monolayer MoSe2 on Cu3Au(111)
functional: ML-r2SCAN+rVV10 with HSE06 band edges
remark: this method failed a lab check
electron barrier: 0.63 eV

tin monoxide monolayer on a Td-WTe₂ electrode
functional: ML-r2SCAN+rVV10 with HSE06 band edges
remark: this method failed a lab check
electron barrier: 2.48 eV

tin disulfide monolayer on an antimony(01-12) electrode
functional: ML-r2SCAN+rVV10 with HSE06 band edges
remark: this method failed a lab check
electron barrier: 0.23 eV

molybdenum disulfide monolayer on a 1T-TaS₂ electrode
functional: ML-r2SCAN+rVV10 with HSE06 band edges
remark: this method failed a lab check
electron barrier: 1.06 eV

tungsten disulfide monolayer on a niobium disulfide electrode
functional: ML-r2SCAN+rVV10 with HSE06 band edges
remark: this method failed a lab check
electron barrier: 1.98 eV

molybdenum disulfide monolayer on a palladium(111) electrode
functional: ML-r2SCAN+rVV10 with HSE06 band edges
remark: this method failed a lab check
electron barrier: 0.93 eV

monolayer SnSe on Pt(100)
functional: ML-r2SCAN+rVV10 with HSE06 band edges
remark: this method failed a lab check
electron barrier: 0.67 eV

monolayer GaTe on Nb(110)
functional: ML-r2SCAN+rVV10 with HSE06 band edges
remark: this method failed a lab check
electron barrier: 0.62 eV

hafnium diselenide monolayer on a platinum(111) electrode
functional: ML-r2SCAN+rVV10 with HSE06 band edges
remark: this method failed a lab check
electron barrier: 0.49 eV

h-BN monolayer on a palladium(110) electrode
functional: ML-r2SCAN+rVV10 with HSE06 band edges
remark: this method failed a lab check
electron barrier: 2.69 eV

palladium diselenide monolayer on a platinum ditelluride electrode
functional: ML-r2SCAN+rVV10 with HSE06 band edges
remark: this method failed a lab check
electron barrier: 0.77 eV

platinum diselenide monolayer on a palladium(111) electrode
functional: ML-r2SCAN+rVV10 with HSE06 band edges
remark: this method failed a lab check
electron barrier: 1.15 eV

arsenene monolayer on a nickel(100) electrode
functional: ML-r2SCAN+rVV10 with HSE06 band edges
remark: this method failed a lab check
electron barrier: 0.92 eV

palladium diselenide monolayer on a silver(110) electrode
functional: ML-r2SCAN+rVV10 with HSE06 band edges
remark: this method failed a lab check
electron barrier: 0.69 eV

gallium telluride monolayer on a palladium ditelluride electrode
functional: ML-r2SCAN+rVV10 with HSE06 band edges
remark: this method failed a lab check
electron barrier: 1.03 eV

bismuth oxychloride monolayer on a nickel disilicide (111) electrode
functional: ML-r2SCAN+rVV10 with HSE06 band edges
remark: this method failed a lab check
electron barrier: -0.09 eV

monolayer SnS on Cu(110)
functional: ML-r2SCAN+rVV10 with HSE06 band edges
remark: this method failed a lab check
electron barrier: 0.72 eV

monolayer MoSe2 on Mo(110)
functional: ML-r2SCAN+rVV10 with HSE06 band edges
remark: this method failed a lab check
electron barrier: 0.76 eV

monolayer HfS2 on NiSi2(111)
functional: ML-r2SCAN+rVV10 with HSE06 band edges
remark: this method failed a lab check
electron barrier: 0.35 eV

monolayer SnS2 on Mo(111)
functional: ML-r2SCAN+rVV10 with HSE06 band edges
remark: this method failed a lab check
electron barrier: 0.77 eV

monolayer WS2 on Ir(111)
functional: ML-r2SCAN+rVV10 with HSE06 band edges
remark: this method failed a lab check
electron barrier: 0.86 eV

WSSe monolayer (Se side down) on a rhodium(111) electrode
functional: ML-r2SCAN+rVV10 with HSE06 band edges
remark: this method failed a lab check
electron barrier: 1.14 eV

titanium trisulfide monolayer on a rhenium(0001) electrode
functional: ML-r2SCAN+rVV10 with HSE06 band edges
remark: this method failed a lab check
electron barrier: 0.02 eV

zirconium nitride chloride monolayer on a titanium nitride (100) electrode
functional: ML-r2SCAN+rVV10 with HSE06 band edges
remark: this method failed a lab check
electron barrier: -0.04 eV

MoSSe monolayer (Se side down) on an iridium(111) electrode
functional: ML-r2SCAN+rVV10 with HSE06 band edges
remark: this method failed a lab check
electron barrier: 1.02 eV

monolayer phosphorene on CoSi2(111)
functional: ML-r2SCAN+rVV10 with HSE06 band edges
remark: this method failed a lab check
electron barrier: 0.56 eV

tin disulfide monolayer on an aluminum(100) electrode
functional: ML-r2SCAN+rVV10 with HSE06 band edges
remark: this method failed a lab check
electron barrier: 0.71 eV

monolayer α-In2Se3 (octahedral In down) on MoSi2(110)
functional: ML-r2SCAN+rVV10 with HSE06 band edges
remark: this method failed a lab check
electron barrier: -0.52 eV

monolayer SnS2 on Ru(10-11)
functional: ML-r2SCAN+rVV10 with HSE06 band edges
remark: this method failed a lab check
electron barrier: 0.84 eV

tungsten diselenide monolayer on a copper(111) electrode
functional: ML-r2SCAN+rVV10 with HSE06 band edges
remark: this method failed a lab check
electron barrier: 0.65 eV

indium monoselenide monolayer on an iridium oxide (110) electrode
functional: ML-r2SCAN+rVV10 with HSE06 band edges
remark: this method failed a lab check
electron barrier: 0.96 eV

WSSe monolayer (Se side down) on a HfSiS electrode
functional: ML-r2SCAN+rVV10 with HSE06 band edges
remark: this method failed a lab check
electron barrier: 1.48 eV